crystal	theory	remark	predicted Tauc-plot optical bandgap [eV]
a-Ge14P70Te16	ML-r²SCAN with HSE06's shift	a learned potential made the glass; this method failed a lab check	0.84